# Predictions of a model fitted to DFT for known or invented materials (not first-principles results)

Calculations on a Pt3Ni gate on amorphous Al2O3 with ML-DFT-r2SCAN (remark: a learned potential made the glass; this method failed a lab check) yield an effective work function of 5.20 eV. With ML-DFT-r2SCAN, we obtain for a PdRu gate on amorphous HfO2, interfacial oxygen 4.5 nm⁻² (remark: a learned potential made the glass; this method failed a lab check) an effective work function of 5.41 eV. With ML-DFT-r2SCAN, we obtain for a largely disordered PtY gate on amorphous HfSiO4 (remark: a learned potential made the glass; this method failed a lab check) an effective work function of 3.73 eV. Calculations on a W3Tl gate on amorphous ZrO2 with ML-DFT-r2SCAN (remark: a learned potential made the glass; this method failed a lab check) yield an effective work function of 4.16 eV. With ML-DFT-r2SCAN, we obtain for Ta3La on amorphous Al2O3 with 4.5 O/nm² between them (remark: a learned potential made the glass; this method failed a lab check) an effective work function of 3.28 eV. With ML-DFT-r2SCAN, we obtain for VNi on amorphous Al2O3 (remark: a learned potential made the glass; this method failed a lab check) an effective work function of 4.19 eV. Calculations on an Y3Cr gate on amorphous HfO2, interfacial oxygen 4.5 nm⁻² with ML-DFT-r2SCAN (remark: a learned potential made the glass; this method failed a lab check) yield an effective work function of 3.33 eV. Calculations on a NbTa gate on amorphous HfO2 with ML-DFT-r2SCAN (remark: a learned potential made the glass; this method failed a lab check) yield an effective work function of 3.74 eV. With ML-DFT-r2SCAN, we obtain for a largely disordered SrZr gate on amorphous HfO2 (remark: a learned potential made the glass; this method failed a lab check) an effective work function of 3.29 eV. With ML-DFT-r2SCAN, we obtain for Co3Ti on amorphous Al2O3 with 7 O/nm² between them (remark: a learned potential made the glass; this method failed a lab check) an effective work function of 4.99 eV. Calculations on a largely disordered SnLu gate on amorphous HfO2 with ML-DFT-r2SCAN (remark: a learned potential made the glass; this method failed a lab check) yield an effective work function of 3.41 eV. Calculations on CaMn on amorphous Al2O3 with ML-DFT-r2SCAN (remark: a learned potential made the glass; this method failed a lab check) yield an effective work function of 3.27 eV.